Estimates, from a fitted model

Columns: ML-estimated shear wave velocity [km/s]; ML-estimated H_V [GPa]; ML-estimated enthalpy of formation ΔH_f [eV/atom]; ML-estimated Young's modulus [GPa]
Eu2SiSe4 is 1.9 2.08 -1.61 50
RbPrO2 is 2.7 3.94 -2.86 110
hexagonal BeBa2Sb2 (#194) is 2.0 2.20 -0.88 49
CoAsFe is 2.7 5.7 -0.21 160
Ru4CrGd4SmO17 is 3.2 11.1 -2.56 190
Zr1.12P0.98Sb0.189As0.711 is 3.3 7.0 -1.11 170
FeNd2S4 is 2.6 3.38 -1.84 90
Ag0.3Li0.7BiSe2 is 1.7 0.83 -0.57 48
GaLa3O6 is 2.9 7.6 -3.42 130